an ML model of a dielectric-dependent hybrid+SOC predicts that the junction between β-Al1.5In0.5O3 and β-Al1.25In0.5Ga0.25O3, coherently strained to (010)-oriented β-Ga2O3 (remark: this method failed a lab check) has a valence band lineup (β-Al1.5In0.5O3 measured from β-Al1.25In0.5Ga0.25O3) of -0.09 eV. ML-r2SCAN with HSE06 band edges predicts that Pt2Te3 on an α-Ga2O3(0001) substrate (remark: this method failed a lab check) has a Schottky barrier height for electrons of 2.41 eV.